{"formula": "ZrGe2(001) (Cmcm) on top of Pr2O2Te(102) (I4/mmm)", "xc": "ML-r2SCAN+rVV10 with HSE06 band edges", "remark": "this method failed a lab check; 4f levels left out", "Schottky barrier height for electrons [eV]": 1.48}
{"formula": "bilayer NbRuP4", "xc": "ML-r2SCAN+rVV10", "remark": "this method failed a lab check", "work of adhesion [J m⁻²]": 0.453}
{"formula": "Fm-3m BaS(100) on C2/c BiO2(001)", "xc": "ML-r2SCAN+rVV10 with HSE06 band edges", "valence-band edge of the film above that of the substrate [eV]": 1.40}
{"formula": "amorphous silicon lanthanum tantalum oxynitride (La/(Si+La+Ta) = 0.25, Ta/(Si+La+Ta) = 0.19, N/(N+O) = 0.35)", "xc": "ML-r2SCAN", "remark": "a learned potential made the glass", "energy of formation per atom [eV/atom]": -2.42}
{"formula": "AuMn4Sb12", "sg": "Im-3", "case": "neutral point defect V_Mn, Mn-rich", "xc": "ML-r2SCAN", "E_form [eV]": 0.99}
{"formula": "B2Se5Sr2", "sg": "P1", "xc": "ML-r2SCAN and r2SCAN+rVV10", "high-frequency relative permittivity": 4.81}
{"formula": "Be(0001)/TiO2-terminated SrTiO3(001)", "xc": "ML-r2SCAN+rVV10 with HSE06 band edges", "Schottky barrier height for electrons [eV]": 0.60}
{"formula": "Cu2GeSTe3Zn", "sg": "Cm", "xc": "ML-r2SCAN+rVV10", "remark": "without LO-TO splitting", "highest-frequency Γ mode without LO–TO splitting [cm⁻¹]": 313}